Machine-learning estimates for possibly hypothetical materials.

We ran ML-r²SCAN on a (010)-oriented Lu2O4SeTi surface in Pbcm and found that its filled surface-state position with respect to the VB maximum is 0.302 eV.

We ran ML-r2SCAN+U on a (11-20)-oriented CaF6Sr surface in R-3m and found that its filled surface-state position with respect to the VB maximum is 0.203 eV.

When a (10-1)-oriented AlCd2O6Sb surface in P2_1/c is calculated with ML-r²SCAN, the filled surface-state position with respect to the VB maximum is 0.56 eV.

When a (001)-oriented surface of Sc2SiO5 (scandium monosilicate) in C2/c is calculated with ML-r²SCAN, the filled surface-state position with respect to the VB maximum is 0.277 eV.

We ran ML-r²SCAN on a (100)-oriented surface of Cs2WO4 (caesium tungstate) in Pnma and found that its filled surface-state position with respect to the VB maximum is 0.452 eV.

When a (11-1)-oriented AgC2NiO6 surface in C2/c is calculated with ML-r2SCAN+U, the filled surface-state position with respect to the VB maximum is 0.149 eV.

We ran ML-r²SCAN on a (100)-oriented N12OTa6Zn4 surface in I-43m and found that its filled surface-state position with respect to the VB maximum is 0.376 eV.

When the (001) surface of Mg2Si2AsP3 in C2 is calculated with ML-r²SCAN, the filled surface-state position with respect to the VB maximum is 0.422 eV.

When the (0001) surface of YScTeO6 in P-31c is calculated with ML-r²SCAN, the filled surface-state position with respect to the VB maximum is 0.547 eV.

We ran ML-r2SCAN+U on a (11-20)-oriented Fe3La2O15Sr4U surface in P6_3mc and found that its filled surface-state position with respect to the VB maximum is 0.252 eV.

We ran ML-r2SCAN+U on the (110) surface of FeSeO4 in Pnma and found that its filled surface-state position with respect to the VB maximum is 0.196 eV.

When a (110)-oriented C6CoFr2N6Na surface in Fm-3m is calculated with ML-r²SCAN, the filled surface-state position with respect to the VB maximum is 0.519 eV.

We ran ML-r²SCAN on a (001)-oriented CaNa2O4 surface in Pmna and found that its filled surface-state position with respect to the VB maximum is 0.250 eV.

When a (01-1)-oriented Ho2La4O11Sr2 surface in P-1 is calculated with ML-r²SCAN, the filled surface-state position with respect to the VB maximum is 0.302 eV.

When a (110)-oriented surface of BaS2 (barium disulfide) in C2/c is calculated with ML-r2SCAN+rVV10, the filled surface-state position with respect to the VB maximum is 0.383 eV.

When a (001)-oriented surface of Ga2Mo3O12 (gallium(III) molybdate) in P-42_1m is calculated with ML-r²SCAN, the filled surface-state position with respect to the VB maximum is 0.209 eV.

When a (011)-oriented In2Te5Zn2 surface in C2 is calculated with ML-r2SCAN+rVV10, the filled surface-state position with respect to the VB maximum is 0.203 eV.

We ran ML-r²SCAN on a (010)-oriented Mg4Se5Zn surface in Cmc2_1 and found that its filled surface-state position with respect to the VB maximum is 0.242 eV.

When the (010) surface of Ca2HfSe4 in Fddd is calculated with ML-r²SCAN, the filled surface-state position with respect to the VB maximum is 0.339 eV.

We ran ML-r2SCAN+U on a (010)-oriented LuO4W surface in C2/c and found that its filled surface-state position with respect to the VB maximum is 0.64 eV.

When a (001)-oriented GeLiO4Rh surface in Imma is calculated with ML-r²SCAN, the filled surface-state position with respect to the VB maximum is 0.394 eV.

We ran ML-r2SCAN+U on a (01-12)-oriented Li2Ni4O5 surface in P-3m1 and found that its filled surface-state position with respect to the VB maximum is 0.174 eV.

We ran ML-r2SCAN+U on the (100) surface of DyMnVO5 in P-1 and found that its filled surface-state position with respect to the VB maximum is 0.204 eV.

We ran ML-r2SCAN+rVV10 on a (110)-oriented HgSe5Sr4 surface in I4 and found that its filled surface-state position with respect to the VB maximum is 0.238 eV.

When a (201)-oriented tetragonal tungsten bronze Ba3O15Ta4Zr surface is calculated with ML-r²SCAN, the filled surface-state position with respect to the VB maximum is 0.429 eV.

We ran ML-r²SCAN on a (131)-oriented CeFeGaIn2N5 surface in C2 and found that its filled surface-state position with respect to the VB maximum is 0.148 eV.

We ran ML-r²SCAN on a (10-10)-oriented C15H15Hf surface in P6_3/m and found that its filled surface-state position with respect to the VB maximum is 0.169 eV.

When a (110)-oriented InN9Si4Sr4 surface in Cm is calculated with ML-r²SCAN, the filled surface-state position with respect to the VB maximum is 0.179 eV.

We ran ML-r2SCAN+U on a (100)-oriented Mg2MoO6Se surface in C2/c and found that its filled surface-state position with respect to the VB maximum is 0.198 eV.

We ran ML-r2SCAN+U on a (11-20)-oriented Co2O6ScSn surface in R3 and found that its filled surface-state position with respect to the VB maximum is 0.535 eV.

When a (101)-oriented AgGaS4Sn surface in I-4 is calculated with ML-r2SCAN+rVV10, the filled surface-state position with respect to the VB maximum is 0.288 eV.

We ran ML-r2SCAN+rVV10 on a (100)-oriented As2Br16Cl2Ge surface in Cmce and found that its filled surface-state position with respect to the VB maximum is 0.162 eV.